Estimates for ideal, clean interfaces

crystal, theory, remark, work of separation [J m⁻²]
P3112 V6C5(0001) on F-43m CdSe(111)A, ML-r2SCAN+rVV10, this method failed a lab check: work of separation, 1.8
cubic HfW2(100)/orthorhombic BaAu2P4(001) stack, ML-r2SCAN+rVV10, this method failed a lab check: work of separation, 4.4
hexagonal WC(10-10)/monoclinic Gd3BiO3(20-1) stack, ML-r2SCAN+rVV10, this method failed a lab check: work of separation, 2.5
tetragonal Nb5Ge3(101)/tetragonal MoO2(101) stack, ML-r2SCAN+rVV10, -, 3.3
orthorhombic K2SO4(100)/rhombohedral MoS2(0001) stack, ML-r2SCAN+rVV10, -, 0.2
tetragonal Mo2N(001)/cubic BN(110) stack, ML-r2SCAN+rVV10, this method failed a lab check: work of separation, 2
Y(0001) in contact with Pd2Si(11−21), ML-r2SCAN+rVV10, "this method has passed no lab check, and failed one on pairs that react", 3.3
cubic SrTl(100)/cubic LaPt2(110) stack, ML-r2SCAN+rVV10, -, 2.2